Ga₈Ir(AsF₆)₇F₆ (P1̄, No. 2) by ML-r2SCAN -> bulk modulus B 21 GPa
Cs₃AuF₆ (P4/mnc, No. 128), fluorine-on-cesium antisite defect (F_Cs) by ML-r²SCAN with HSE06 band edges (remark: further charges may be stable) -> charge-state transition level (0/+) referenced to the VBM 0.9 eV